Surrogate-model predictions

Within ML-estimated r2SCAN+rVV10, a TaIr3(110)/Ir3Si(110) junction is found to have a work of separation (WoS) of 5.6 J/m2.

Within ML-estimated r2SCAN+rVV10, a rhombohedral MoS2(0001)/Ba2ZnAs2(010) junction is found to have a work of separation (WoS) of 0.5 J/m2.

Within ML-estimated r2SCAN+rVV10, Ga(010)/B-terminated aluminium diboride-type AlB2(0001) (remark: this method has passed no lab check, and failed one on pairs that react) is found to have an interfacial cleavage energy of 2 J/m2.

Pm-3m Pd3Sn(111) on Pm-3m ScPd3(111) was studied in ML-estimated r2SCAN+rVV10, where its work of separation (WoS) equals 3.5 J/m2.